We used a machine-learned model to estimate what the named method would give for every value below; these are not calculations or measurements. Some random noise has been added.

Checked the estimated HSE06 pair stabilization energy (energy saved by combining two neutral defects into a neutral complex) for germanium with Ta at an interstitial site sitting right next to Ag on the Ge sublattice and got 2.0 eV.
The estimated r2SCAN functional places the relaxed work of adhesion for an interface holding 2.5 N atoms per square nanometre between W(110) and Si-ended 312 MAX-type Ti3SiC2(0001) (remark: not checked against measurements) at 3.7 J/m2.
The estimated r2SCAN number for the work of separation (relaxed separated slabs minus the joined interface, per unit area, with the impurity on its preferred side) of Al(001) in contact with LiF(001) (rock salt structure) across an interface containing 2.8e14 atoms/cm² of P (remark: not checked against measurements) is about 0.3 J/m².
With the estimated r2SCAN functional, the impurity-modified work of separation for the Cd(0001)/rhenium diboride-type ReB2(10-10) junction incorporating 1/2 ML of S (remark: not checked against measurements) works out to 0.8 J/m².
Method: estimated r2SCAN+rVV10; property: interfacial work of separation (both surfaces relaxed, impurity retained by the one that binds it more strongly); structure: the Au(001)-on-CrB-type TaB(101) interface carrying 1 ML of O (remark: this method has passed no lab check, and failed one on pairs that react); value: about 0.45 J/m².
The entry for interstitial S located at the Si(111)/WB2 boundary (remark: an idealized interface) records the estimated r2SCAN segregation energy (final minus initial energy as the dopant leaves the semiconductor interior for the best interface site) as -2.6 eV.
Here the pairwise binding energy for an interstitial C atom and the Mg-on-Si substitution in adjacent positions in the Si lattice (remark: all defects neutral) is given by estimated HSE06 as about 2.35 eV.
Using estimated r2SCAN+rVV10, we find that the relaxed separation energy per unit area for the Cd(0001)/B-ended HfB2(0001) (aluminium diboride structure) interface after the addition of 9.8 atoms of C per square nanometre (remark: this method has passed no lab check, and failed one on pairs that react) is about 0.8 J/m².
For substitutional N on the Si site at the interface between VGe2 and Si(111) (remark: an idealized interface), we find the estimated r2SCAN interface segregation energy (referenced to the dopant inside the semiconductor, negative if the best interface site attracts it) to be about -2.5 eV.
The interface segregation energy for the Ga (α-gallium)/SiGe(001) heterointerface hosting an interstitial Nb atom (remark: an idealized interface), according to estimated r2SCAN, is -1.9 eV.
The estimated HSE06 prediction for the neutral-pair binding energy (positive when the pair is more stable than its separate neutral parts) of substitutional Sn on the Si site directly beside Sc at an interstitial site in silicon is 0.1 eV.
In the case of Sr(111) deposited over S impurities at 4.9e14 cm⁻² on TaN-ended Ta2N(-12-11) (ε-Fe2N structure) (remark: not checked against measurements), the work of separation (relaxed, with the impurity staying on whichever surface gives the lower energy) from estimated r2SCAN is 1.1 J/m².
Estimated HSE06 pair dissociation energy (energy needed to split the neutral pair into isolated neutral defects) for a defect pair in tetragonal SrTiO3 with the Cl interstitial next to a single Nb atom replacing Ti: 3.6 eV.
The entry for interstitial Zn directly beside Zn at an interstitial site in silicon (remark: all defects neutral) records the estimated HSE06 binding energy as 0.8 eV.
